- Si (100)/Ta$_{2}$Co interface: ML-r²SCAN specific interfacial energy 0.26 J m⁻²
- Ge (110)/TiRe interface: ML-r²SCAN specific interfacial energy 0.43 J m⁻²
- InAlAs$_{2}$ (001)/HfC interface: ML-r²SCAN specific interfacial energy 0.90 J m⁻²
- Ge (111)/NbS interface: ML-r²SCAN specific interfacial energy 0.29 J m⁻²
- ReSi on AlP(110): ML-r²SCAN specific interfacial energy 1.64 J m⁻²
- F-terminated diamond (111)/RhSn$_{2}$ interface: ML-r²SCAN specific interfacial energy -4.87 J m⁻²
- 6H-SiC (000$\bar{1}$)/BePd interface: ML-r²SCAN specific interfacial energy 1.60 J m⁻²
- CdTe (001)/Pd$_{3}$P interface: ML-r²SCAN specific interfacial energy 0.63 J m⁻²
- PdGa on 4H-SiC(0001): ML-r²SCAN specific interfacial energy 1.76 J m⁻²
- F-terminated diamond (100)/ZrCr$_{2}$ interface: ML-r²SCAN specific interfacial energy -1.83 J m⁻²
- SiGe (100)/ErZn$_{12}$ interface: ML-r²SCAN specific interfacial energy 0.84 J m⁻²
- InP (110)/Ir interface: ML-r²SCAN specific interfacial energy 0.66 J m⁻²